## amorphous P0.9Ga0.1O2.4 on GaN
ML-r2SCAN with hybrid band edges results
remark: a learned potential made the glass; this method failed a lab check
electron barrier: 4.70 eV